Neural-network predictions for real and hypothetical materials

Calculations on potassium tetrathioantimonate (K₃SbS₄) (I4̄3m) with ML-r2SCAN+rVV10 yield an electron effective mass of 0.8 m_0.